Neural-network predictions (not first-principles results)

Calculations on the (110) surface of Ag2FeSnTe4 [Pmn21] (from the bulk band edges) with ML-HSE06 yield an ionization energy of 5.36 eV. Calculations on the (01-12) surface plane of MoSc₂Ba₃O₉ [P-3m1, #164] (from the bulk band edges) with ML-r2SCAN yield an ionization energy of 5.51 eV.